In place of calculations or measurements, all entries below give a machine-learned model's estimate of what the named method would yield. Some random noise has been added.

Using ML-predicted r2SCAN, we find that the bulk-to-interface transfer energy (dopant energy at the best interface site minus that in the semiconductor) for the Fe_i defect at the TaNi3/Si(001) interface (remark: an idealized interface) is -1.85 eV.
Property: interface segregation energy (lowest-energy interface site minus semiconductor bulk site); system: an interface between WGe2 and Si(110) containing a single Fe interstitial (remark: an idealized interface); ML-predicted r2SCAN value: -1.96 eV.
Next is the Li interstitial at an interface site in the Os/Si(111) stack (remark: an idealized interface), where ML-predicted r2SCAN puts the interfacial dopant segregation energy at -0.3 eV.
With ML-predicted r2SCAN, the segregation energy (final minus initial energy as the dopant leaves the semiconductor interior for the best interface site) for F at an interstitial site at the interface that Si(110) forms with WB (remark: an idealized interface) is -2.05 eV.
The ML-predicted r2SCAN prediction for the best-site segregation energy (interface minus semiconductor interior) of Bi on a host lattice site placed at the Mo2C-on-SiGe(001) interface (remark: an idealized interface) is -0.63 eV.
For the interface segregation energy (lowest-energy interface site minus semiconductor bulk site) of an extra Ni atom between lattice sites at the interface of Ti2Pd on Si(110) (remark: an idealized interface), ML-predicted r2SCAN yields -2.5 eV.
In the ML-predicted r2SCAN description of the Ag_i defect at the Tl/Si(001) interface (remark: an idealized interface), the segregation energy (minimum dopant energy over interface sites minus its energy within the semiconductor) is -1.7 eV.
For reference, the ML-predicted r2SCAN segregation energy (final minus initial energy as the dopant leaves the semiconductor interior for the best interface site) for Ag on Ge(111) with N at a site normally held by Ge at the interface (remark: an idealized interface) is about -1.4 eV.
For interstitial C at the interface of Ti2AlN on Si(110) (remark: an idealized interface), the interfacial dopant segregation energy at the ML-predicted r2SCAN level of theory is about -3.9 eV.
The segregation energy (negative when the best interface site is more stable than a site inside the semiconductor) for an interstitial Mn atom at the interface of LaSn3 on Si(001) (remark: an idealized interface), according to ML-predicted r2SCAN, is -1.13 eV.
For the segregation energy per atom (most stable interface position minus a position inside the semiconductor) for the Al interstitial located at the Ge(001)/Yb3Ge5 (AlB2 type with ordered vacancies) boundary (remark: an idealized interface), the ML-predicted r2SCAN value is -1.9 eV.
In the case of the Y3Ge5/Si(111) heterointerface hosting one W atom in an interstitial position (remark: an idealized interface), the segregation energy per dopant atom from ML-predicted r2SCAN is about -0.7 eV.
The dopant segregation energy that ML-predicted r2SCAN assigns to an interface between ZrPt3 and Si(111) containing a single O interstitial (remark: an idealized interface) is about -1.37 eV.
The ML-predicted r2SCAN number for the segregation energy per atom (most stable interface position minus a position inside the semiconductor) of interstitial Sc at the plane of contact between ScNi2Ga and Si(111) (remark: an idealized interface) is -2.19 eV.
For the segregation energy (minimum dopant energy over interface sites minus its energy within the semiconductor) for an interstitial Mn atom at the boundary between Si(111) and a film of Er5Si3 (remark: an idealized interface), the ML-predicted r2SCAN value is -1.8 eV.
